Estimated by a model fitted to DFT

{"compound": "CuAu-I ordered In₀.₅Ga₀.₅As", "system": "substitutional copper impurity at the indium site next to a vanadium interstitial, atomically ordered alloy", "method": "ML-estimated hybrid DFT (HSE06)", "remark": "shallow levels aren't counted", "E(+/0) - E_VBM [eV]": 0.54}
{"compound": "zinc-blende CdTe", "space_group": "F-43m", "system": "interstitial H next to interstitial Li", "method": "ML-hybrid DFT (HSE06)", "binding energy (positive if bound) for neutral pair from neutral constituents [eV]": 1.05}
{"compound": "InGaZnO₄", "space_group": "P2/m", "system": "potassium-magnesium pair (K_Ga–Mg_Ga), atomically ordered alloy", "method": "estimated hybrid DFT (HSE06)", "binding energy (positive if bound) for (K_Ga-Mg_Ga)′′′ formed from K_Ga′′ + Mg_Ga′ [eV]": -0.71}
{"compound": "ordered Hf₀.₅Zr₀.₅O₂", "space_group": "Pc", "system": "boron-germanium pair (B_Hf–Ge_Zr), atomically ordered alloy", "method": "estimated hybrid DFT (HSE06)", "binding energy (positive if bound) for (B_Hf-Ge_Zr)′′′′′ formed from B_Hf′′′ + Ge_Zr′′ [eV]": -0.19}
{"compound": "rutile GeO₂", "space_group": "P4₂/mnm", "system": "scandium-fluorine pair (Sc_Ge–Fᵢ)", "method": "estimated hybrid DFT (HSE06)", "binding energy (positive if bound) for Fermi energy at the conduction band edge [eV]": 0.21}
{"compound": "diamond (C)", "system": "arsenic-chromium pair (As_C–Crᵢ)", "method": "ML-predicted hybrid DFT (HSE06)", "binding energy (positive if bound) for (As_C-Crᵢ)′ formed from As_C× + Crᵢ′ [eV]": 3.19}
{"compound": "2H-AlN", "system": "iron-zinc pair (Fe_Al–Zn_Al)", "method": "surrogate hybrid DFT (HSE06)", "binding energy (positive if bound) for (Fe_Al-Zn_Al)• formed from Fe_Al• + Zn_Al× [eV]": 0.16}
{"compound": "β-Si₃N₄", "system": "aluminum-oxygen pair (Al_Si–Oᵢ)", "method": "ML-predicted hybrid DFT (HSE06)", "binding energy (positive if bound) for (Al_Si-Oᵢ)′ formed from Al_Si′ + Oᵢ× [eV]": 0.37}
{"compound": "rutile SnO2", "space_group": "P42/mnm", "system": "Cd on Sn's site next to a vacancy of O", "method": "ML-predicted hybrid DFT (HSE06)", "binding energy (positive if bound) for (Cd_Sn-Vac_O)• formed from Cd_Sn′ + Vac_O•• [eV]": 1.85}
{"compound": "c-Si", "system": "gallium-selenium pair (Ga_Si–Se_Si)", "method": "surrogate hybrid DFT (HSE06)", "binding energy (positive if bound) for Fermi energy at mid-gap [eV]": 1.38}
{"compound": "bixbyite In2O3", "space_group": "Ia-3", "system": "In on O's site next to interstitial F", "method": "ML-predicted hybrid DFT (HSE06)", "binding energy (positive if bound) for neutral pair from neutral constituents [eV]": 2.51}
{"compound": "HfO2", "space_group": "P21/c", "system": "Ru migration by the interstitial mechanism, monoclinic, charge +1", "method": "surrogate hybrid DFT (HSE06)", "migration barrier [eV]": 3.16}